Machine-learning estimates, not calculations

formula; space group; case; theory; remark; result
alpha-quartz GeO2; P3121; Fe on Ge's site next to Ni on Ge's site; ML-estimated HSE06 hybrid DFT; -; binding energy (positive if they attract) (Fe_Ge(+1) + Ni_Ge(0) → Fe_Ge–Ni_Ge(+1)) 0.58 eV
diamond cubic Si; Fd-3m; P on Si's site next to interstitial Si; surrogate HSE06 hybrid DFT; shallow levels aren't counted; transition level above valence band (+3/+1) 0.03 eV
4H-SiC; -; Cl_C-N_C; estimated HSE06 hybrid DFT; -; binding energy (positive if they attract) (Fermi level at mid-gap) -0.94 eV
2H-WS2; P63/mmc; Nb on W's site next to interstitial Cr; ML-predicted HSE06 hybrid DFT; -; binding energy (positive if they attract) (Nb_W(-1) + Cr_i(+2) → Nb_W–Cr_i(+1)) 1.13 eV
ZnTe; F-43m; silicon diffusing interstitially, zinc-blende, q = +1; ML-predicted HSE06 hybrid DFT; -; migration barrier 0.7 eV
diamond (C); -; N_C-K_i; ML-predicted HSE06 hybrid DFT; -; binding energy (positive if they attract) (N_C(0) + K_i(+1) → N_C–K_i(+1)) 0.83 eV
Ga2O3; C2/m; palladium diffusing interstitially, β-phase, q = +4; ML-HSE06 hybrid DFT; -; migration barrier 1.34 eV
monoclinic HfO2; P2_1/c; Te_O-Ni_i; surrogate HSE06 hybrid DFT; shallow levels aren't counted; transition level above valence band (+6/+4) 0.88 eV